Machine-learning estimates, not calculations

When the pyrite-type RuTe$_{2}$ (100)/PbFCl-type BaHBr (001) interface is calculated with ML-r²SCAN+rVV10, the work of separation W$_{sep}$ is 0.46 J m⁻².
When Pm-3n Nb3Ge(110) on R-3m RbTmO2(10-14) is calculated with ML-r²SCAN+rVV10 (remark: this method failed a lab check: work of separation), the work of separation W$_{sep}$ is 1.73 J m⁻².
We ran ML-r²SCAN+rVV10 on the α-Pt$_{2}$Si (101)/tetragonal AgGaSe$_{2}$ (101) interface (remark: this method failed a lab check: work of separation) and found that its work of separation W$_{sep}$ is 1.24 J m⁻².
We ran ML-r²SCAN+rVV10 on the tetragonal Zr$_{3}$Ge (100)/orthorhombic Ru$_{2}$Si (010) interface and found that its work of separation W$_{sep}$ is 4.09 J m⁻².
We ran ML-r²SCAN+rVV10 on the orthorhombic Nb$_{5}$B$_{6}$ (010)/orthorhombic YSi (010) interface and found that its work of separation W$_{sep}$ is 2.38 J m⁻².
We ran ML-r²SCAN+rVV10 on the hexagonal Hf (10$\bar{1}$1)/hexagonal MoS$_{2}$ (0001) interface (remark: this method failed a lab check: work of separation) and found that its work of separation W$_{sep}$ is 2.64 J m⁻².
When the Al$_{3}$Sc (111)/RuO$_{2}$ (110) interface is calculated with ML-r²SCAN+rVV10 (remark: this method has passed no lab check, and failed one on pairs that react), the work of separation W$_{sep}$ is 4.2 J m⁻².
We ran ML-r²SCAN+rVV10 on R-3m PdCoO2(01-12) on P6/mmm LaZn5(0001) and found that its work of separation W$_{sep}$ is 2.47 J m⁻².
We ran ML-r²SCAN+rVV10 on the body-centered tetragonal In (101)/cubic RuAl (110) interface and found that its work of separation W$_{sep}$ is 2.79 J m⁻².
We ran ML-r²SCAN+rVV10 on the hexagonal WN (0001)/cubic Co$_{2}$MnSi (111) interface and found that its work of separation W$_{sep}$ is 5.79 J m⁻².
We ran ML-r²SCAN+rVV10 on I-4 Ni3P(100) on Fm-3m Ag(100) and found that its work of separation W$_{sep}$ is 2.28 J m⁻².
We ran ML-r²SCAN+rVV10 on the tetragonal Nb$_{21}$S$_{8}$ (100)/rhombohedral MgPSe$_{3}$ (0001) interface (remark: this method failed a lab check: work of separation) and found that its work of separation W$_{sep}$ is 2.12 J m⁻².
When the α-Pt$_{2}$Si (112)/cubic ScPt (110) interface is calculated with ML-r²SCAN+rVV10, the work of separation W$_{sep}$ is 3.3 J m⁻².
When the tetragonal MnIr (112)/cubic SrTl (100) interface is calculated with ML-r²SCAN+rVV10, the work of separation W$_{sep}$ is 2.68 J m⁻².
We ran ML-r²SCAN+rVV10 on the cubic TaC (100)/kagome CoSn (0001) interface and found that its work of separation W$_{sep}$ is 3.02 J m⁻².
We ran ML-r²SCAN+rVV10 on F-43m CuI(110) on P42/nmc HgI2(001) and found that its work of separation W$_{sep}$ is 0.15 J m⁻².